| formula | functional | remark | result |
|---|---|---|---|
| a-Si0.77La0.23O1.616N0.18 | ML-hybrid DFT (HSE06) | a learned potential made the glass | predicted bandgap energy with band tails included 5.0 eV |
| a-Ge32Si7As22Se39 (at.%) | ML-hybrid DFT (HSE06) | a learned potential made the glass | predicted E_g excluding tail states 1.8 eV |
| amorphous Ge54Sb15Se11S20 | ML-r²SCAN+D3 | a learned potential made the glass | predicted E_g excluding tail states 1.2 eV |
| amorphous As17Ge7Se54Te22 | ML-r²SCAN+D3 | a learned potential made the glass | predicted E_g excluding tail states 1.4 eV |